Ga2SbSe4 in P4/nnc, As on Se's site, in the growth that favours it most | ML-r2SCAN+rVV10 with HSE06 band edges (remark: further charges may be stable) | formation energy with Fermi level at valence band top (charge -1) 1.72 eV